Estimates for ideal, clean interfaces

With surrogate r2SCAN+rVV10, we obtain for an AlB2-type YSi$_{2}$(10$\bar{1}$0)/MgAl$_{2}$O$_{4}$(110) stack (remark: this method failed a lab check: work of separation) an interfacial work of separation of 1 J m⁻².
With surrogate r2SCAN+rVV10, we obtain for P6/mmm SrPd5(11-21) on Cmc21 Ge2ON2(010) (remark: this method failed a lab check: work of separation) an interfacial work of separation of 2.4 J m⁻².
Calculations on a Mg$_{2}$Sn(110)/CaMoO$_{4}$(112) stack with surrogate r2SCAN+rVV10 yield an interfacial work of separation of 0.8 J m⁻².
With surrogate r2SCAN+rVV10, we obtain for a Cu(111)/TiS$_{2}$(0001) stack (remark: this method failed a lab check: work of separation) an interfacial work of separation of 1.6 J m⁻².
With surrogate r2SCAN+rVV10, we obtain for Cmcm Fe3Al2Si4(021) on R-3m KLaO2(10-14) (remark: this method failed a lab check: work of separation) an interfacial work of separation of 1.3 J m⁻².
With surrogate r2SCAN+rVV10, we obtain for a SrS$_{2}$(001)/MnO$_{2}$(100) stack an interfacial work of separation of 1.3 J m⁻².
With surrogate r2SCAN+rVV10, we obtain for a NaCl(100)/BaAgSb(11$\bar{2}$0) stack an interfacial work of separation of 0.4 J m⁻².
With surrogate r2SCAN+rVV10, we obtain for Pnma Co2Si(101) on Im-3m V(111) an interfacial work of separation of 5.3 J m⁻².
With surrogate r2SCAN+rVV10, we obtain for a PtSe$_{2}$(0001)/Ta$_{2}$B(101) stack an interfacial work of separation of 2.2 J m⁻².
Calculations on rock salt-type KCl(110) covered by Li(110) with surrogate r2SCAN+rVV10 (remark: this method failed a lab check: a work of adhesion's change between two substrates) yield an interfacial work of separation of 0.4 J m⁻².
With surrogate r2SCAN+rVV10, we obtain for an YB$_{2}$(10$\bar{1}$0)/CaF$_{2}$(110) stack (remark: this method failed a lab check: work of separation) an interfacial work of separation of 1.3 J m⁻².
With surrogate r2SCAN+rVV10, we obtain for Fm-3m Co2MnSi(110) on Pnma Ir2Si(100) an interfacial work of separation of 4.1 J m⁻².